Estimates, from a fitted model

# ML-estimated thermal conductivity [W/mK]; ML-estimated point of fusion [kelvin]; ML-estimated bulk modulus [GPa]; ML-estimated volume per atom [Å^3]; ML-estimated enthalpy of formation [eV/atom]
CeGaGe2O7, 3.11 1668 129 12.8 -2.48
Hg0.9Sr0.1Te, 0.476 888 42.1 33 -0.32
Gd7BO12, 2.27 2267 147 14.0 -3.69
Bi5K9Te12, 0.69 927 19.5 38 -0.73
ZnP, 3.11 1174 80 17.5 -0.30
La2Lu8O15, 3.43 2627 157 14.3 -3.87
FePt0.2Sb1.8, 2.21 1207 111 19.8 -0.16
Ni7Pr2Si4, 13.8 1624 139 14.4 -0.69
GdCo4B3O10, 3.01 1528 149 10.2 -2.25
AgFeTeO, 8.3 1112 59 19.0 -0.64
Bi2Na2P2Se7, 0.67 804 23.9 27 -0.49
SrSc2S0.4Te3.6, 1.22 1588 46.8 29 -1.63
K0.99Na0.01CaBi (P4/nmm), 1.55 1236 24.1 38 -0.81
CoMgDy4, 0.89 1044 53 26 -0.18
TmRbSiS4, 1.25 1373 28.5 25 -1.65
MgTlAs, 1.71 929 33.9 25 -0.33
Pt2CdNd2, 16.4 1631 92 23 -0.93
Ag4As2Ba, 5.4 1158 57 22 -0.36
TeSb, 1.05 846 38.0 32 -0.12
PtP3, 23.0 1548 169 16.6 -0.57
Ca1.008Mg0.984Sc0.005Mn0.0006Cr0.0024C2O6, 6.0 1341 97 10.6 -2.40
Sc4Se5O, 2.43 1816 73 21 -2.21
Si3P4, 12.0 1386 69 19.0 -0.23
Sn3ZrO8, 27.0 2177 204 11.9 -2.43